Estimates, from a fitted model

Columns: ML-estimated enthalpy of formation from the elements [eV/at.]; ML-estimated maximum zone-centre phonon frequency [cm-1]; ML-estimated elastic modulus [GPa]; ML-estimated volume per atom [Å³]
Ca₆Co₃Nb₅O₂₃ = -2.87, 830, 177, 11.9
potassium calcium bromide = -2.27, 210, 24.2, 33
Cu8SnTe6 = -0.17, 210, 56, 22
CeSi₃ = -0.54, 380, 150, 18.3
La₁.₈₄Bi₀.₁₆O₃ = -3.51, 580, 124, 17.1
Al₁.₄Fe₀.₆O₃ = -2.91, 820, 288, 9.5
IO = -0.22, 660, 25.1, 24
Ca₁₄P₁₉ = -1.08, 440, 90, 23
potassium hexachloroplumbate = -1.51, 290, 15.7, 29
Ca₃In₂N₄ (C2/c, monoclinic) = -0.73, 610, 148, 15.6
GdScSe₃ = -2.00, 250, 81, 24
LiNa₂O₂ (Pnma, orthorhombic) = -1.56, 630, 80, 11.9
lutetium bromide = -2.12, 210, 24.0, 33
Au₂CoO₁₁Se₂Tl₂ = -0.74, 880, 53, 14.9
MnTc = -0.05, 230, 253, 13.2
CdBr = -0.80, 180, 23.7, 29